Surrogate-model predictions

1. ruthenium aluminide (110) [Pm-3m] on top of Mo2GaC(10-10) [P6_3/mmc]: surrogate r2SCAN+rVV10 work of separation 2.8 J/m2